Estimates, from a fitted model

Columns: ML-estimated shear modulus [GPa]; ML-estimated Debye temperature [K]; ML-estimated heat conductivity [W/(m K)]
Mn0.98Mg0.01Ca0.01CO2.96Yb0.04 | 46.4 510 4.4
Ni5Ga6Na8O18 | 48.6 460 4.6
BaH4SeO6 | 13.1 270 1.1
Al2Gd2SrTe7 | 18.4 180 0.58
Be0.92Zn0.08 | 128 1100 90
Zr3InCN | 99 440 16
PdPt2F6 | 21.8 220 4.7
Fe4ZnZr | 70 420 14
Ru2Cr2Rb2Sr6O17 | 31.5 330 1.4
TaCoFe | 97 360 14
BaMnP2O8 | 37.9 410 3.0
IrLi4Se4 [C2/m] | 16.9 220 1.3
Pt5Pd4Be13Pr | 68 380 26
ZrVFe | 48.2 330 11
LaAl4Co0.97Ni0.03 [Pmma] | 59 430 3.1
C0.9B0.1 | 314 1600 240
Al2CaLa2O7 [I4/mmm] | 100 580 3.8
Ti5Ga2.42Ge0.58 | 69 420 3.9
P2Ge3 | 39.1 340 6.5
aluminum fluoride oxide (AlOF) | 108 830 25
GeH2Pb2O5 | 19.7 230 1.4
Co2Al18Mg3 | 44.9 470 28
Sn3Ni | 34.8 250 31
NaAuN0.8C1.2 [P4/mmm] | 15.8 200 2.9